Li3CrF6 (R3) was studied in ML-HSE06, on the structure from r2SCAN+U, where its clamped-ion dielectric permittivity ε(∞) equals 2.15. MgCd2ZnSe4 (I-4) was studied in ML-r2SCAN and r2SCAN+rVV10, where its clamped-ion dielectric permittivity ε(∞) equals 5.76. Within ML-hybrid DFT (HSE06), LiNaTiO3 (Cmcm) is found to have a clamped-ion dielectric permittivity ε(∞) of 3.32. Within ML-DFT (r2SCAN), strontium selenide (Fm-3m) is found to have an ε∞ (r2SCAN) of 4.69. BaLuFe4O7 (P21) was studied in ML-r2SCAN+U and HSE06, where its clamped-ion dielectric permittivity ε(∞) equals 4.43. Within ML-hybrid DFT (HSE06), NaLiHfGeO5 (P21) is found to have a clamped-ion dielectric permittivity ε(∞) of 3.09. Ba2CdSeO6 (Fm-3m) was studied in ML-DFT (r2SCAN), where its ε∞ (r2SCAN) equals 4.61. Within ML-DFT (r2SCAN), Lu2B4O9 (Im-3) is found to have a clamped-ion dielectric permittivity ε(∞) of 3.10.